Machine-learning estimates, not calculations

P4/nmm BaHfN2(001) on P-4m2 AlInAs2(112) [zincblende (110)]
functional: estimated r2SCAN+rVV10
work per unit area to separate the interface into two free surfaces: 0.6 J/m^2

cubic TaC (100)/cubic K₂O (111) stack
functional: estimated r2SCAN+rVV10
remark: this method failed a lab check: work of separation
work per unit area to separate the interface into two free surfaces: 0.47 J/m^2

P42/mnm TiO2(100) on F-43m YNiBi(100)
functional: estimated r2SCAN+rVV10
work per unit area to separate the interface into two free surfaces: 1.55 J/m^2

rock-salt LiI (100)/monoclinic BiSe₂ (100) stack
functional: estimated r2SCAN+rVV10
work per unit area to separate the interface into two free surfaces: 0.3 J/m^2

cubic YIr₂ (110)/kesterite Cu₂ZnSnS₄ (100) stack
functional: estimated r2SCAN+rVV10
remark: this method failed a lab check: work of separation
work per unit area to separate the interface into two free surfaces: 2.22 J/m^2

tetragonal Cu₂ZnGeS₄ (001)/anti-Ruddlesden–Popper Ca₄Bi₂O (001) stack
functional: estimated r2SCAN+rVV10
work per unit area to separate the interface into two free surfaces: 0.82 J/m^2

Fm-3m Co2FeAl(110) on Fm-3m Mg2Sn(110)
functional: estimated r2SCAN+rVV10
remark: this method failed a lab check: work of separation
work per unit area to separate the interface into two free surfaces: 2.26 J/m^2

hexagonal Hf (10-10)/cubic Pd₃Sn (100) stack
functional: estimated r2SCAN+rVV10
work per unit area to separate the interface into two free surfaces: 4.55 J/m^2

hexagonal Ho (0001)/tetragonal TaP (101) stack
functional: estimated r2SCAN+rVV10
work per unit area to separate the interface into two free surfaces: 3.95 J/m^2

Ca (111)/GeO₂ (100) (rutile type) interface
functional: estimated r2SCAN+rVV10
remark: this method failed a lab check: a work of adhesion's change between two substrates
reversible work per unit area to separate the interface into two free surfaces: 2.45 J/m^2

hexagonal SrPd₅ (10-10)/hexagonal Nb₃Se₄ (10-10) stack
functional: estimated r2SCAN+rVV10
work per unit area to separate the interface into two free surfaces: 2.09 J/m^2

Fm-3m Ag(110) on R-3m NaHF2(01-12)
functional: estimated r2SCAN+rVV10
remark: this method failed a lab check: work of separation
work per unit area to separate the interface into two free surfaces: 0.34 J/m^2

bcc Nb (100)/hexagonal Nb₃Te₄ (10-10) stack
functional: estimated r2SCAN+rVV10
work per unit area to separate the interface into two free surfaces: 2.43 J/m^2

Sr (111)/B-terminated aluminium diboride-type TaB₂ (0001) interface
functional: estimated r2SCAN+rVV10
remark: this method has passed no lab check, and failed one on pairs that react
reversible work per unit area to separate the interface into two free surfaces: 2.64 J/m^2

P-6m2 WC(11-20) on Pm-3m ThRh3(100)
functional: estimated r2SCAN+rVV10
work per unit area to separate the interface into two free surfaces: 5.06 J/m^2

orthorhombic Si₂N₂O (110)/rhombohedral LaAlO₃ (10-11) stack
functional: estimated r2SCAN+rVV10
work per unit area to separate the interface into two free surfaces: 2.44 J/m^2

P63/mmc PtSb(10-11) on Ccce AuSn4(001)
functional: estimated r2SCAN+rVV10
work per unit area to separate the interface into two free surfaces: 1.8 J/m^2

hcp Er (0001)/trigonal BaMg₂Sb₂ (0001) stack
functional: estimated r2SCAN+rVV10
remark: this method failed a lab check: work of separation
work per unit area to separate the interface into two free surfaces: 1.53 J/m^2

cubic BaZrO₃ (110)/tetragonal AlInAs₂ (100) [zincblende (110)] stack
functional: estimated r2SCAN+rVV10
work per unit area to separate the interface into two free surfaces: 1.72 J/m^2

ZrSi2-type HfGe₂ (010)/cubic LaZn (111) stack
functional: estimated r2SCAN+rVV10
work per unit area to separate the interface into two free surfaces: 2.46 J/m^2

Fm-3m YH2(110) on Pmn21 WTe2(001)
functional: estimated r2SCAN+rVV10
work per unit area to separate the interface into two free surfaces: 1.18 J/m^2

I4/mmm Pt2Si(112) on Fm-3m Na2Se(111)
functional: estimated r2SCAN+rVV10
remark: this method failed a lab check: work of separation
work per unit area to separate the interface into two free surfaces: 0.68 J/m^2

cubic CoSi₂ (110)/trigonal MgO₂H₂ (0001) stack
functional: estimated r2SCAN+rVV10
remark: this method failed a lab check: work of separation
work per unit area to separate the interface into two free surfaces: 0.42 J/m^2

α-Ga (111)/tetragonal Ni₂B (110) stack
functional: estimated r2SCAN+rVV10
work per unit area to separate the interface into two free surfaces: 3.76 J/m^2

rock-salt PaN (100)/orthorhombic NiSi (111) stack
functional: estimated r2SCAN+rVV10
work per unit area to separate the interface into two free surfaces: 3.04 J/m^2

cubic BaSe (100)/orthorhombic GeSe (100) stack
functional: estimated r2SCAN+rVV10
work per unit area to separate the interface into two free surfaces: 0.52 J/m^2

rhombohedral Sb (01-15)/α-ThSiO₄ (100) stack
functional: estimated r2SCAN+rVV10
remark: this method failed a lab check: work of separation
work per unit area to separate the interface into two free surfaces: 0.38 J/m^2

Pm-3m ScPt3(110) on Pm-3m ZrIr3(111)
functional: estimated r2SCAN+rVV10
work per unit area to separate the interface into two free surfaces: 4.29 J/m^2

hexagonal PtSb (10-10)/tetragonal CuAu (110) stack
functional: estimated r2SCAN+rVV10
work per unit area to separate the interface into two free surfaces: 1.7 J/m^2

α-MoB (001)/cubic ScPdSb (100) stack
functional: estimated r2SCAN+rVV10
remark: this method failed a lab check: work of separation
work per unit area to separate the interface into two free surfaces: 2.18 J/m^2

hexagonal Zr₅Ge₃ (10-10)/tetragonal AgGaSe₂ (110) stack
functional: estimated r2SCAN+rVV10
remark: this method failed a lab check: work of separation
work per unit area to separate the interface into two free surfaces: 2.54 J/m^2

MoSi2-type TaNi₂ (112)/sillenite Bi₁₂SiO₂₀ (100) stack
functional: estimated r2SCAN+rVV10
remark: this method failed a lab check: work of separation
work per unit area to separate the interface into two free surfaces: 2.55 J/m^2